Formula & Space group & Method & SOC-induced valence-band spin splitting [meV] \\
\hline
cubic CaF$_{4}$SSn & Fm$\bar{3}$m & ML-r2SCAN+SOC & 0.00 \\
Na2InGaSe4 & I-4 & ML-r2SCAN+SOC & 5.66 \\